Q: What does ML-LDA give for Au6CuSe2 (gold copper selenide) (P-62m, No. 189)?
A: The G-modulus is 16 GPa.

Q: What does ML-r²SCAN give for amorphous SiO2/HfO2 with an oxide layer of 50% Gd and 50% W (remark: a learned potential made the glass; this method failed a lab check; the HfO2 is largely crystalline)?
A: The Vth shift is -0.25 V.

Q: What does ML-HSE give for Zn2Ga2O5 (zinc gallium oxide) (R3m, No. 160)?
A: The static εr is 12.

Q: What does ML-r²SCAN give for a stack with a mixed oxide of titanium (75%) and calcium (25%) between amorphous SiO2 and amorphous HfO2 (remark: a learned potential made the glass; this method failed a lab check; the HfO2 is largely crystalline)?
A: The Vth shift is -0.27 V.

Task: estimate the ML-r²SCAN+rVV10 result for ML PtS2 supported on RhTe2.
Answer: work of separation without relaxation 0.3 J m-2

Q: What does ML-r²SCAN, quasi-harmonic to first order give for intermetallic Hf2Zn15Ga2 (R-3m, No. 166)?
A: The mean linear thermal expansion coefficient at 300 K from r2SCAN is 17 ×10⁻⁶ K⁻¹.

Q: What does ML-r²SCAN+rVV10 with HSE06 band edges give for P3_121 Te (10-10) on top of R-3 MgPdF6 (01-12)?
A: The valence band discontinuity ΔEv (positive if higher in the film) is 3.7 eV.

Q: What does ML-r²SCAN give for intermetallic CsNi12Ga3 (P4/mmm, No. 123)?
A: The G-modulus is 49 GPa.

Task: estimate the ML-r²SCAN+rVV10 with HSE06 band edges result for ML antimonene supported on TiSe2 (remark: this method failed a lab check).
Answer: n-type barrier height 1.6 eV

Q: What does ML-r²SCAN give for the (100) surface of RbHf2N3 (rubidium hafnium nitride) (I4/mmm, No. 139)?
A: The surface formation energy is 1.2 J m-2.

Q: What does ML-r²SCAN+rVV10 give for ML HfS2 supported on Ag (100)?
A: The work of separation without relaxation is 0.8 J m-2.

Q: What does ML-r²SCAN give for In4Ga3Zn (P4/mmm)?
A: The E_form is 0.1 eV/atom.

Task: estimate the ML-r²SCAN+rVV10 result for Ho2ZrS5 (Pnma).
Answer: E_form -2.2 eV/atom

Q: What does ML-r²SCAN+U+rVV10 give for TiCdO3 (P-1)?
A: The E_form is -2.5 eV/atom.

Q: What does ML-HSE give for interstitial As in GaAl2As3 (Cc) (remark: further charges may be stable)?
A: The transition level ε(1+/0) measured from the VBM is 0.8 eV.

Task: estimate the ML-r²SCAN+rVV10 with HSE06 band edges result for the CuPd (110)–BaWO4 (101) interface.
Answer: n-type barrier height 2.9 eV

Task: estimate the ML model of the study of adsorption in HSE06 (starting from r²SCAN's structures) result for the (105) surface of MnSiN2 (P4/mmm).
Answer: E_ads(F) from HSE06 -1.2 eV

Task: estimate the ML-r²SCAN result for intermetallic Sr40Zn3Ag10Sn2 (P-1, No. 2).
Answer: ωp 1.3 eV

Q: What does ML-HSE06 with spin–orbit coupling give for Al0.5625Ga0.4375Sb/AlAs0.125Sb0.875 on GaSb(001) (remark: this method failed a lab check)?
A: The conduction band discontinuity ΔEc (positive if higher in the second layer) is 0.0 eV.

Q: What does ML-r²SCAN give for Re2Nb2Ba3K2Se13 (I4/mmm, No. 139)?
A: The predicted Eg is 0.4 eV.

Task: estimate the ML-r²SCAN+rVV10 result for BiP (Fm-3m).
Answer: G-modulus 49 GPa

Task: estimate the ML-r²SCAN+rVV10 result for TaS2Cl2 in bilayer form (remark: this method failed a lab check).
Answer: work of separation W_sep 0.23 J m-2

Task: estimate the ML-r²SCAN+rVV10 with HSE06 band edges result for I-42d SiO2 (110) on top of P6_3/mmc LiO (0001).
Answer: valence band discontinuity ΔEv (positive if higher in the film) -3.1 eV

Q: What does an ML model of a dielectric-dependent hybrid with spin–orbit coupling give for a LaLu0.75Al0.25O3/Ag0.5K0.5SbO3 heterostructure (substrate: KSbO3(001)) (remark: this method failed a lab check)?
A: The conduction band discontinuity ΔEc (positive if higher in the second layer) is -4.0 eV.